| Crystal | Space group | Case | Functional | Formation energy [eV] |
|---|---|---|---|---|
| CaP2Te3 | P-3m1 | neutral P vacancy, P-rich | ML-r2SCAN+rVV10 | 0.44 |
| Pt₃Ni | P4/mmm | neutral missing platinum atom (VPt), Pt-rich conditions | ML-r²SCAN | 1.19 |
| MoRhTe | P4/nmm | neutral missing rhodium atom (VRh), Rh-rich conditions | ML-r²SCAN | 1.18 |
| MgGe4O8 | R-3m | neutral Ge vacancy, Ge-rich | ML-r2SCAN+U | 1.36 |
| Sr3In2As4P2 | Cm | neutral In vacancy, In-rich | ML-r2SCAN+rVV10 | 2.39 |
| Cu₅Rb₃O₄ | P2₁/c | neutral missing oxygen atom (VO), O-rich conditions | ML-r2SCANh | 3.76 |
| Pt₅Rb₂Se₆ | P2₁/c | neutral missing selenium atom (VSe), Se-rich conditions | ML-r²SCAN | 2.69 |
| PtNiCo₃Gd | P-6m2 | neutral missing platinum atom (VPt), Pt-rich conditions | ML-r²SCAN | 2.50 |
| Ho₄Se₇ | P-4m2 | neutral missing selenium atom (VSe), Se-rich conditions | ML-r²SCAN | 0.76 |
| In₂Rh₃Nb₂ | R-3m | neutral missing niobium atom (VNb), Nb-rich conditions | ML-r²SCAN | 1.63 |
| TaLi₆CsO₆ | R-3m | neutral missing oxygen atom (VO), O-rich conditions | ML-r²SCAN | 6.94 |
| BSb₃N | P-3 | neutral missing boron atom (VB), B-rich conditions | ML-r²SCAN | 4.12 |
| ThY₈Ca₇O₂₄ | R32 | neutral missing oxygen atom (VO), O-rich conditions | ML-r²SCAN | -0.06 |
| BiBa | P6₃/mmc | neutral missing bismuth atom (VBi), Bi-rich conditions | ML-PBEsol | 1.32 |
| MgSiTeO₆ | P1 | neutral missing magnesium atom (VMg), Mg-rich conditions | ML-r²SCAN | 10.42 |
| Li3SbO4 | C2/c | neutral Li vacancy, Li-rich | ML-r²SCAN | 5.32 |
| Zn₃B₁₉N₁₆ | P-3m1 | neutral missing nitrogen atom (VN), N-rich conditions | ML-r²SCAN | 6.01 |
| Ga₄Tl₃CsSeO₁₃ | P6₃/mcm | neutral missing oxygen atom (VO), O-rich conditions | ML-r²SCAN | 1.85 |
| FeAlCrO4 | C2/c | neutral O vacancy, O-rich | ML-r2SCAN+U | 5.87 |
| Cr₆Nb₁₃Sb₂P₃ | P-62m | neutral missing phosphorus atom (VP), P-rich conditions | ML-r²SCAN | 4.07 |
| Ho₄Ge₃Au | Pmm2 | neutral missing gold atom (VAu), Au-rich conditions | ML-r²SCAN | 2.10 |
| Hf13TaTi9W2C11N11 | Pm | neutral N vacancy, N-rich | ML-r²SCAN | 2.06 |
| SrAuHf | Pnma | neutral Au vacancy, Au-rich | ML-r²SCAN | 2.94 |
| HfMg₂Na₂O₅ | C2/m | neutral missing oxygen atom (VO), O-rich conditions | ML-r²SCAN | 7.05 |